Estimates for ideal, clean interfaces

According to surrogate r2SCAN+rVV10, NbP(001) on an YNi2(111) substrate has a W_sep of 3.26 J m⁻². At the surrogate r2SCAN+rVV10 level, R-3m Sb(0001) on I41/a CaMoO4(112) (remark: this method failed a lab check: work of separation) shows a W_sep of 0.35 J m⁻². At the surrogate r2SCAN+rVV10 level, Pna21 CdP2(100) on I-42d AgAlTe2(110) shows a W_sep of 0.38 J m⁻². According to surrogate r2SCAN+rVV10, LaTe(100) on a NaF(100) substrate (remark: this method failed a lab check: work of separation) has a W_sep of 0.49 J m⁻². At the surrogate r2SCAN+rVV10 level, P6/mmm NbB2(0001) on Pn-3m SiC2N4(111) (remark: this method failed a lab check: work of separation) shows a W_sep of 2.16 J m⁻². At the surrogate r2SCAN+rVV10 level, P3121 Te(10-10) on R-3m GaGeTe(0001) shows a W_sep of 0.24 J m⁻². According to surrogate r2SCAN+rVV10, PdTe(10-10) on a HoN(100) substrate (remark: this method failed a lab check: work of separation) has a W_sep of 0.78 J m⁻². According to surrogate r2SCAN+rVV10, the Ce(111)/Ti-terminated Ti5Si3(10−11) interface (remark: this method has passed no lab check, and failed one on pairs that react) has a W_sep of 2.84 J m⁻². According to surrogate r2SCAN+rVV10, the Nb(110)/BaO(110) interface (remark: this method failed a lab check: a work of adhesion's change between two substrates) has a W_sep of 1.71 J m⁻². At the surrogate r2SCAN+rVV10 level, CaS(100) on a CaNb2O4(100) substrate shows a W_sep of 0.77 J m⁻². According to surrogate r2SCAN+rVV10, LuPd(110) on a PdAs2(110) substrate has a W_sep of 2.76 J m⁻². At the surrogate r2SCAN+rVV10 level, SrTl(100) on a RbMnF3(100) substrate (remark: this method failed a lab check: work of separation) shows a W_sep of 1.71 J m⁻².